At the ML-r2SCAN with HSE06 band edges level, a Sb-for-Ge substitution (Sb_Ge) in potassium hexafluorogermanate (space group P3̄m1, no. 164) (at the allowed chemical potentials that minimize its formation energy) (remark: further charges may be stable) shows a defect formation energy at mid-gap of -0.4 eV.
At the ML-r2SCAN+rVV10 with HSE06 band edges level, O on Sb's site in ScSbTe3 (space group Pnma) (in the growth that favours it most) (remark: further charges may be stable) shows a defect formation energy at mid-gap of 1.8 eV.
At the ML-r2SCAN with HSE06 band edges level, a Sb-for-S substitution (Sb_S) in magnesium sulfide (space group R3m, no. 160) (at the allowed chemical potentials that minimize its formation energy) (remark: further charges may be stable) shows a defect formation energy at mid-gap of 2.0 eV.
According to ML-r2SCAN with HSE06 band edges, a F-for-O substitution (F_O) in Pd₃Ba₂O₈ (space group C2/m, no. 12) (at the allowed chemical potentials that minimize its formation energy) (remark: further charges may be stable) has a defect formation energy at mid-gap of 1.1 eV.
According to an ML model of the study of a defect (r2SCAN, against HSE06's band edges), a Ti-for-Ga substitution (Ti_Ga) in gallium phosphide (space group P6₃mc, no. 186) (remark: further charges may be stable) has a defect formation energy at mid-gap under the most favorable growth conditions of 2.1 eV.
According to ML-r2SCAN with HSE06 band edges, a Eu-for-Ca substitution (Eu_Ca) in cubic calcium fluoride (at the allowed chemical potentials that minimize its formation energy) (remark: further charges may be stable) has a defect formation energy at mid-gap of -0.6 eV.
According to an ML model of the study of a defect (r2SCAN, against HSE06's band edges), a Sb-for-Ge substitution (Sb_Ge) in zinc germanium phosphide (space group I4̄2d, no. 122) (remark: further charges may be stable) has a defect formation energy at mid-gap under the most favorable growth conditions of 1.3 eV.
At the ML model of the study of a defect (r2SCAN+rVV10, against HSE06's band edges, with one trapped carrier's self-interaction removed) level, Sb on Te's site in MgCd3Te4 (space group Amm2) (remark: further charges may be stable) shows a defect formation energy at mid-gap under the most favorable growth conditions of 0.7 eV.
According to ML-r2SCAN with HSE06 band edges, a B-for-N substitution (B_N) in SnTiZn₂N₄ (space group Pmn2₁, no. 31) (at the allowed chemical potentials that minimize its formation energy) (remark: further charges may be stable) has a defect formation energy at mid-gap of 5.0 eV.
According to ML-r2SCAN with HSE06 band edges, a Mg-for-In substitution (Mg_In) in ordered In₀.₅Ga₀.₅P (space group R3m, no. 160) (at the allowed chemical potentials that minimize its formation energy) (remark: further charges may be stable) has a defect formation energy at mid-gap of 0.4 eV.
At the ML model of the study of a defect (r2SCAN, against HSE06's band edges) level, an interstitial Fe atom (Feᵢ) in cadmium germanium arsenide (space group I4̄2d, no. 122) (remark: further charges may be stable) shows a defect formation energy at mid-gap under the most favorable growth conditions of 2.0 eV.
According to an ML model of the study of a defect (r2SCAN, against HSE06's band edges), Nd on La's site in La2O3 (space group P63mc) (remark: further charges may be stable) has a defect formation energy at mid-gap under the most favorable growth conditions of 0.2 eV.
According to ML-r2SCAN with HSE06 band edges, a Br-for-S substitution (Br_S) in silver indium sulfide (space group I4̄2d, no. 122) (at the allowed chemical potentials that minimize its formation energy) (remark: further charges may be stable) has a defect formation energy at mid-gap of 0.5 eV.
At the ML-r2SCAN+rVV10 with HSE06 band edges level, interstitial Cl in K3Ag3As2 (space group R-3m) (in the growth that favours it most) (remark: further charges may be stable) shows a defect formation energy at mid-gap of 2.1 eV.
According to ML-r2SCAN with HSE06 band edges, antisite Sr on the P sublattice (Sr_P) in BiSr₃P (space group Pm3̄m, no. 221) (at the allowed chemical potentials that minimize its formation energy) (remark: further charges may be stable) has a defect formation energy at mid-gap of 2.0 eV.
At the ML model of the study of a defect (r2SCAN, against HSE06's band edges) level, a Zn-for-Al substitution (Zn_Al) in Al₃YN₄ (space group Cm, no. 8) (remark: further charges may be stable) shows a defect formation energy at mid-gap under the most favorable growth conditions of 0.5 eV.
At the ML model of the study of a defect (r2SCAN, against HSE06's band edges) level, an interstitial Br atom (Brᵢ) in YHSe (space group P6₃/mmc, no. 194) (remark: further charges may be stable) shows a defect formation energy at mid-gap under the most favorable growth conditions of 5.4 eV.
At the ML-r2SCAN+rVV10 with HSE06 band edges level, a Mg-for-Ga substitution (Mg_Ga) in Ga₂Ag₂Te₃Se (space group C2, no. 5) (at the allowed chemical potentials that minimize its formation energy) (remark: further charges may be stable) shows a defect formation energy at mid-gap of 0.5 eV.
At the ML-r2SCAN with HSE06 band edges level, an interstitial Ni atom (Niᵢ) in LaPS₄ (space group Cm, no. 8) (at the allowed chemical potentials that minimize its formation energy) (remark: further charges may be stable) shows a defect formation energy at mid-gap of 1.2 eV.
At the ML model of the study of a defect (r2SCAN+rVV10, against HSE06's band edges) level, a Te-site vacancy (V_Te) in GaCa₃NaAs₂Te₂ (space group P2₁/c, no. 14) (remark: further charges may be stable) shows a defect formation energy at mid-gap under the most favorable growth conditions of 2.0 eV.
At the ML-r2SCAN with HSE06 band edges level, an O-site vacancy (V_O) in Ta₄Li₂O₁₁ (space group P1̄, no. 2) (at the allowed chemical potentials that minimize its formation energy) (remark: further charges may be stable) shows a defect formation energy at mid-gap of -1.2 eV.
At the ML-r2SCAN with HSE06 band edges level, O vacancy in SrCu2O3 (space group P-3m1) (in the growth that favours it most) (remark: further charges may be stable) shows a defect formation energy at mid-gap of 1.3 eV.
According to ML-r2SCAN with HSE06 band edges, a K-for-Ba substitution (K_Ba) in Ga₂MgBa₂P₄ (space group C2/m, no. 12) (at the allowed chemical potentials that minimize its formation energy) (remark: further charges may be stable) has a defect formation energy at mid-gap of 0.1 eV.
At the ML model of the study of a defect (r2SCAN+rVV10, against HSE06's band edges) level, an interstitial Na atom (Naᵢ) in TlLiSe (space group P4/nmm, no. 129) (remark: further charges may be stable) shows a defect formation energy at mid-gap under the most favorable growth conditions of 0.9 eV.